# ML estimates for materials that may not exist (not first-principles results)

Crystal  Space group  Theory  Result
F-43m InAs(110) on I-42d CuGaSe2(103), fit 2  -  ML-r²SCAN+rVV10 with HSE06 band edges  barrier height for holes going from the film to the substrate 0.2 eV
Ga5Si6Ni23Pd4  I4/mmm  ML-DFT-r2SCAN  compression modulus 205 GPa